ML-r²SCAN+rVV10 gives the La2O3(0001)–CuAu(101) interface (remark: this method failed a lab check) a reversible work per unit area to separate the interface into two free surfaces of 0.9 J m⁻². ML-r²SCAN+rVV10 gives the rock salt-structured TaN(110)–Pt3Sn(111) interface (remark: this method failed a lab check) a reversible work per unit area to separate the interface into two free surfaces of 3.8 J m⁻². ML-r²SCAN+rVV10 gives the LiTaO3(10−10)–NiAl(110) interface (remark: this method failed a lab check) a reversible work per unit area to separate the interface into two free surfaces of 1.0 J m⁻². ML-r²SCAN+rVV10 predicts that Ir(001) on NbN(110) (rock salt structure) (remark: this method failed a lab check) has a reversible work per unit area to separate the interface into two free surfaces of 4.6 J m⁻².